Estimates for ideal, clean interfaces

R-3m RbLuSe2(10-14) on R-3m MgAl2Se4(0001) was studied in ML-r2SCAN+rVV10, where its interface separation energy equals 0.22 J/m2.
Within ML-r2SCAN+rVV10, tetragonal TiAlN₂(001) [rock salt (100)] grown on monoclinic ZrO₂(110) (remark: this method failed a lab check: work of separation) is found to have an interface separation energy of 2.04 J/m2.
tetragonal SrS₂(112) grown on tetragonal SrHCl(001) was studied in ML-r2SCAN+rVV10, where its interface separation energy equals 0.32 J/m2.
Within ML-r2SCAN+rVV10, Fm-3m SrO(100) on R-3 BaSnF6(10-10) is found to have an interface separation energy of 0.51 J/m2.
P4/mmm NbIr(101) on Fm-3m YH2(111) was studied in ML-r2SCAN+rVV10, where its interface separation energy equals 2.55 J/m2.
Within ML-r2SCAN+rVV10, cubic Laves phase MgCu₂(110) grown on P-AuBr(001) (remark: this method failed a lab check: work of separation) is found to have an interface separation energy of 0.8 J/m2.
Within ML-r2SCAN+rVV10, hexagonal VB₂(10-12) grown on anti-K2NiF4-type Ca₄Bi₂O(001) (remark: this method failed a lab check: work of separation) is found to have an interface separation energy of 1.49 J/m2.
Within ML-r2SCAN+rVV10, α-GaGeTe(0001) grown on monoclinic Y₂Si₂O₇(010) is found to have an interface separation energy of 0.43 J/m2.
P21/c Co2Al9(001) on Fd-3m Si(100) was studied in ML-r2SCAN+rVV10 (remark: this method failed a lab check: work of separation), where its interface separation energy equals 2.77 J/m2.
P4/mmm FePt(100) on Ama2 Sr2GeSe4(100) was studied in ML-r2SCAN+rVV10 (remark: this method failed a lab check: work of separation), where its interface separation energy equals 1.4 J/m2.
Within ML-r2SCAN+rVV10, P4/nmm ThOSe(001) on I-4 ZnAl2Se4(001) is found to have an interface separation energy of 0.67 J/m2.
Within ML-r2SCAN+rVV10, a Nb(110) coating on RuB₂(210) (remark: this method has passed no lab check, and failed one on pairs that react) is found to have a work of interfacial separation per unit area of 4.55 J/m2.
C49 HfGe₂(021) grown on tetragonal Si₃Ge(210) [diamond structure (310)] was studied in ML-r2SCAN+rVV10 (remark: this method failed a lab check: work of separation), where its interface separation energy equals 1.81 J/m2.
tetragonal NbRu(101) grown on orthorhombic TaNi₃(100) was studied in ML-r2SCAN+rVV10, where its interface separation energy equals 4.93 J/m2.
hexagonal Ho(10-10) grown on orthorhombic Pt₃Ge₂(100) was studied in ML-r2SCAN+rVV10, where its interface separation energy equals 4.18 J/m2.
Within ML-r2SCAN+rVV10, Fm-3m NdS(100) on Pm-3m HoTl(110) is found to have an interface separation energy of 1.17 J/m2.